Estimated by a model fitted to DFT

ML-DFT-HSE06 predicts that Cu on C's site next to Zn on C's site in C [Fd-3m] (remark: shallow levels aren't counted) has a (0/-) level relative to the valence band maximum of 2.38 eV.